Formula & Space group & Case & Method & Remark & Result \\
\hline
monoclinic strontium iron niobate (Sr2FeNbO6) & P2_1/c, monoclinic & (001)-oriented surface & ML-r²SCAN+U & - & surface formation energy 1.23 J m-2 \\
orthorhombic Li2CuAu2 & Immm, orthorhombic & - & ML-r2SCAN meta-GGA & - & free-carrier plasma frequency 6.49 eV \\
orthorhombic LaSc8Ti3Zn6W6 & Immm, orthorhombic & - & ML-r2SCAN meta-GGA & - & free-carrier plasma frequency 2.37 eV \\
triclinic Ni2Au(112) & P-1, triclinic & - & ML-r2SCAN meta-GGA & - & surface formation energy 1.35 J m-2 \\
AlGaN2(10-10) with a ScNiGa2 overlayer & - & - & ML-r2SCAN meta-GGA & - & interface energy per unit area 0.63 J m-2 \\
YB6(111) covered by CuAu(101) & - & - & ML-r²SCAN+rVV10 & this method failed a lab check & ideal work of separation (W_sep) 1.85 J m-2 \\
monoclinic P6H14O2 & P2_1/c, monoclinic & - & ML-r²SCAN+rVV10 & - & electron effective mass m* 1.22 m₀ \\
monoclinic MgScAuGeC4 & Pc, monoclinic & - & ML-r2SCAN meta-GGA & - & bulk modulus B_0 126 GPa \\
orthorhombic SnFeCl5(201) & Pnma, orthorhombic & - & ML-r²SCAN+U & - & surface formation energy 0.06 J m-2 \\
non-crystalline Ti0.59Hf0.32Mg0.09O1.91 & - & - & ML-r²SCAN+rVV10 & a learned potential made the glass & elastic modulus (E) 131 GPa \\
rhombohedral Ba3As2O8(0001) & R-3m, rhombohedral & from the bulk band edges & ML-HSE06 hybrid DFT & - & ionization potential 5.61 eV \\
hexagonal NaLiZnH4 & P6_3, hexagonal & - & ML-r2SCAN meta-GGA & - & electron effective mass m* 0.79 m₀ \\
tetragonal CeOI & P4/nmm, tetragonal & - & ML-r²SCAN+U & - & electron effective mass m* 3.5 m₀ \\
cubic Sc3ZrN4 & Pm-3m, cubic & V_N^0 defect, in the nitrogen-rich limit & ML-r2SCAN meta-GGA & - & ΔE_f 4.35 eV \\
rhombohedral cobalt(II) titanate (CoTiO3) & R3c, rhombohedral & (11-20)-oriented surface & ML-r2SCAN meta-GGA & - & ionization potential 5.56 eV \\
Na6Mg3CrSi2O12 & P1 & - & ML-r²SCAN+U & - & bulk modulus B_0 71 GPa \\
orthorhombic LaThSb7C2 & Pmmm, orthorhombic & thorium vacancy (V_Th) diffusion, path: the easiest & ML-r²SCAN on a learned potential's paths & - & migration energy ΔE_m 2.46 eV \\
RbKTe & Pnma & (100) surface & ML-r²SCAN+rVV10 & - & ionization potential 3.00 eV \\
monoclinic Pb3GeO5 & P2_1, monoclinic & N_O defect & ML-r²SCAN with HSE06 band edges & further charges may be stable & transition level ε(0/-1) measured from the VBM 0.97 eV \\
orthorhombic TmZnSnGe(010) & Cmcm, orthorhombic & - & ML-r2SCAN meta-GGA & - & vacuum work function 4.59 eV \\
InGaP2(110) with a TiS overlayer & - & - & ML-r²SCAN with HSE06 band edges & this method failed a lab check & n-type barrier height 0.82 eV \\
DyBiO3 & R-3 & - & ML-r²SCAN and HSE06 & - & electronic dielectric constant 4.47 \\
RhB2 & Pmmn & - & ML-r2SCAN meta-GGA & - & bulk resistivity at room temperature 22.8 μΩ·cm \\
tetragonal Sc5PtIn4 & P4/mmm, tetragonal & one indium and one platinum atom with their lattice sites swapped, charge: 0 & ML-r2SCAN meta-GGA & - & energy cost of swapping two nearby atoms 0.59 eV \\